Rough figures, taken from calculations and perturbed at random

| compound | case | functional | remark | binding energy (positive if they attract) (v_Hf(-4) + v_O(+2) → v_Hf–v_O(-2)) [eV] |
|---|---|---|---|---|
| monoclinic HfO2 | empty Hf lattice site directly beside a vacancy left by a missing O atom | approximate HSE06 | v_Hf(-4) may not be converged | 3.5 |